Estimates, from a fitted model

# ML-estimated refractive index; ML-estimated melting point T_m [K]; ML-estimated bulk modulus [gigapascals]; ML-estimated fundamental band gap [eV]
Ba$_3$SiBr$_2$ = 2.43, 1349, 24.9, 0.9
ErAgS$_2$ = 2.58, 1483, 65, 2.5
Al$_2$SeS$_6$ (space group P321) = 2.28, 799, 23.0, 2.6
PCrSi$_2$F$_6$ = 1.53, 770, 27.1, 3.5
Bi$_2$TeHBrO$_8$ = 2.08, 896, 58, 3.1
AgKC$_2$P$_2$ = 1.98, 641, 16.8, 3.0
Ag$_2$BeF$_4$ = 1.56, 758, 50, 4.1
WScNaC$_2$O$_8$ = 1.75, 1183, 59, 4.0
Rb3FeC6O6 = 1.64, 907, 38.4, 3.1
Tl2Mg2S3O12 (space group P213) = 1.68, 1013, 43.5, 5.7
Si$_2$Rb$_2$O = 2.40, 971, 24.6, 1.7
CoYON = 2.48, 1937, 143, 1.0
Tm$_2$Ca$_7$P$_4$O$_{20}$ = 1.71, 2012, 107, 6.9
Br2O5 = 1.91, 378, 17.1, 3.8
CaH$_4$Pb$_2$Cl$_2$O$_4$ = 1.92, 801, 35.0, 4.1
WTlY$_2$LaO$_8$ = 2.17, 1853, 116, 3.2
Be$_2$CsAs$_3$O$_{10}$ = 1.64, 1245, 52, 5.2
In$_6$Se$_{10}$Pb (space group P3$_2$21) = 2.82, 1095, 29.9, 1.7
Rb9Gd3Ta2Br28 = 1.79, 899, 13.9, 3.5
Cs$_3$P = 2.94, 752, 13.6, 1.1
Rb<sub>5</sub>AlCdI<sub>4</sub>Cl<sub>6</sub> = 1.68, 720, 14.8, 4.1
Ga$_2$Hg$_3$H$_{12}$O$_{12}$ = 1.75, 608, 41.5, 3.6
C$_2$O$_3$ = 1.58, 343, 12.9, 4.6